ML estimates for possibly hypothetical materials:

We ran ML-r²SCAN on Sr3ScAs3 (Cmce) and found that its effective mass of electrons is 1.28 m0.
We ran ML-r2SCAN+rVV10 on C18H14FNO2 (P-1) and found that its effective mass of electrons is 7.5 m0.
When Rb2HPO4·2H2O (P2_1/c) is calculated with ML-r²SCAN, the effective mass of electrons is 0.49 m0.
When RbThAlIn2Cl10 (P-31c) is calculated with ML-r2SCAN+rVV10, the effective mass of electrons is 13.7 m0.
We ran ML-r²SCAN on CaGa2Se4 (calcium selenogallate) (Cccm) and found that its effective mass of electrons is 0.38 m0.
We ran ML-HSE06 with spin-orbit coupling where it matters, over all directions on Na2SbAsSe4 (P-1) (carriers: electrons) and found that its effective mass of electrons is 0.39 m0.
We ran ML-r2SCAN+rVV10 on Cs2Cd2Se2S (C2/m) and found that its effective mass of electrons is 0.28 m0.
When Cs2Y2UTe6 (C2/m) is calculated with ML-r2SCAN+rVV10, the effective mass of electrons is 7.9 m0.
We ran ML-r2SCAN+U on CdVUO6 (C2/c) and found that its effective mass of electrons is 8.2 m0.
When Zn4Sb2Te3 (P-4m2) is calculated with ML-r2SCAN+rVV10, the effective mass of electrons is 0.212 m0.
We ran ML-r²SCAN on Ca9SiSb2N2 (P-3m1) and found that its effective mass of electrons is 0.35 m0.
We ran ML-r2SCAN+rVV10 on C15H14NaN2O4 (P-1) and found that its effective mass of electrons is 8.2 m0.